According to ML-HSE, a neutral oxygen monovacancy (V_O) in iron borate (FeBO3) (space group P3_121) (O-rich) has a defect formation enthalpy ΔHf of 4.40 eV.
According to an ML model of a dielectric-dependent hybrid + spin-orbit coupling, Ba0.5Pb0.5Hf0.25Sn0.75O3/KTaO3 on PbZrO3(001) (remark: this method failed a lab check) has a conduction-band edge of KTaO3 above that of Ba0.5Pb0.5Hf0.25Sn0.75O3 of -0.75 eV.
At the ML-HSE level, antisite chlorine on the technetium sublattice (Cl_Tc) in CdTcO4Cl (space group C2/m) (remark: further charges may be stable) shows a trap level Et − Ev (0/+1) of 1.77 eV.
According to ML-r²SCAN+rVV10, TaRuTe4 in bilayer form (remark: this method failed a lab check) has a separation work of 0.365 J m-2.
According to ML-r²SCAN, Al2Zn4Pt2O11 (space group I4/m) has a formation energy of -1.74 eV atom⁻¹.
At the ML-r²SCAN+rVV10 level, glassy Ga0.56Zn0.21Hf0.14In0.09O1.465 (remark: a learned potential made the glass) shows an E_form of -2.19 eV atom⁻¹.
According to ML-r²SCAN+rVV10 with HSE06 band edges, ML MoSSe (S side down) contacted by Ru(0001) (remark: this method failed a lab check) has an electron Schottky barrier of 0.64 eV.
At the ML-r²SCAN+rVV10 level, C18H7F5 (space group C2/c) shows a me* of 4.5 m_0.
At the ML-r²SCAN with HSE06 band edges level, c-BN(110) with a PtGe2 overlayer (remark: this method failed a lab check) shows an electron Schottky barrier of 2.50 eV.
At the ML-r²SCAN level, amorphous La80Mo10Zr10 oxide (remark: a learned potential made the glass) shows a dielectric constant κ (static) of 25.2.
According to ML-r²SCAN, the (110) facet of SrCa2Ni (space group Cmcm) has a vacuum work function of 2.52 eV.
According to ML-r²SCAN, Al with Au in solid solution (800 K) has a grain boundary segregation free energy of -0.43 eV.
According to ML-r²SCAN+rVV10, MoC(10-10) [P-6m2]/Sb2TeSe2(0001) [R3m] (remark: this method failed a lab check) has an interface separation energy of 0.54 J m-2.
According to ML-r²SCAN, PtB26N27 (space group P1) has an electronic dielectric constant of 4.61.
At the ML-HSE level, a sulfur interstitial (S_i) in GeIr3Au3S7 (space group Cm) (remark: further charges may be stable) shows a trap level Et − Ev (0/+1) of 0.43 eV.
At the ML-r²SCAN+rVV10 with HSE06 band edges level, I4/mmm Pt2Si(100) on Fm-3m LiBr(100) (remark: this method failed a lab check) shows an electron Schottky barrier of 3.61 eV.
According to ML-r²SCAN, the a-SiO2/a-HfO2 heterostructure with a ternary oxide interlayer of 50 cation% Ba and 50 cation% Th (remark: a learned potential made the glass; this method failed a lab check; the HfO2 is largely crystalline) has a shift in threshold voltage of -0.938 V.
At the ML-r²SCAN level, FrBeInF6 (space group Imma) shows an effective hole mass of 6.8 m_0.
At the ML-r²SCAN with HSE06 band edges level, a gallium interstitial (Ga_i) in CaGa4S7 (space group Pmn2_1) (remark: further charges may be stable) shows an acceptor ionization energy (-1/0) of 2.82 eV.
At the ML-r²SCAN+rVV10 level, glassy Nb0.43Ti0.39Zr0.18O2.215 (remark: a learned potential made the glass) shows an E_form of -3.15 eV atom⁻¹.
According to ML-GGA-PBEsol, the (0001) surface of AlSnN (space group R-3m) has a vacuum work function of 4.20 eV.
According to ML-r²SCAN+rVV10, potassium metatitanate (K2TiO3) (space group Pnma) has an incompressibility of 54 GPa.
At the ML-HSE level, Ra7Ca2Ge5O20 (space group P1) shows an electronic dielectric constant of 3.23.
According to ML-HSE06 + spin-orbit coupling, InxAl1−xAs (x = 0.25)/AlAs1−xPx (x = 0.3125), pseudomorphic on GaAs(110) (remark: this method failed a lab check) has a valence-band edge of In0.25Al0.75As above that of AlAs0.6875P0.3125 of 0.39 eV.
At the ML-r²SCAN+U level, the (2-1-13) facet of SrBi3Fe3TiO12 (space group R3) shows a surface formation energy of 1.01 J m-2.
According to ML-r²SCAN, the (110) facet of CuZn2InS4 (space group I-42m) (from the bulk band edges) has an ionisation energy of 5.46 eV.
According to ML-r²SCAN+rVV10, SiC(10−10) (4H structure) covered by Mg(0001) (remark: this method failed a lab check) has a work of interfacial separation per unit area of 2.46 J m-2.
According to ML-r²SCAN+rVV10, LaSr2Sb (space group I4mm) has a formation energy of -0.72 eV atom⁻¹.
At the ML-r²SCAN+U level, Ca2MnRhO6 (space group C2/m) shows a formation energy of -2.22 eV atom⁻¹.
According to ML-r²SCAN, the (101) facet of LiMg6InO8 (space group Cc) has a surface formation energy of 1.14 J m-2.
According to ML-r²SCAN, NaBiTeSe (space group R3m) (temperature: 300) has an average lattice thermal conductivity κL at 300 K without isotope scattering (Boltzmann transport equation, r2SCAN) of 1.08 W m⁻¹ K⁻¹.
According to ML-r²SCAN, Ra2FeSbAsO3 (space group P4/nmm) has an estimated electronic band gap of 0.00 eV.